Learned estimates of DFT results for known or invented materials (not simulated directly)

Calculations on BeGaAl$_2$GeN$_5$ (Cmc2$_1$) with ML-DFT-r2SCAN yield a B$_0$ of 204 GPa.
Calculations on ZnTi$_3$ON$_4$ (Cc) with ML-DFT-r2SCAN yield a formation energy of -1.64 eV per atom.
Calculations on a missing oxygen atom (V$_{O}$) in ScBO$_3$ (P2$_1$/m) with ML-r2SCAN with HSE06 band edges (remark: further charges may be stable) yield an ε(0/1−) − E$_v$ of 5.62 eV.
With ML-DFT-HSE06, we obtain for amorphous Si$_{0.5}$Ta$_{0.33}$Al$_{0.17}$O$_{1.411}$N$_{0.446}$ (remark: a learned potential made the glass) a predicted gap with tail states of 3.61 eV.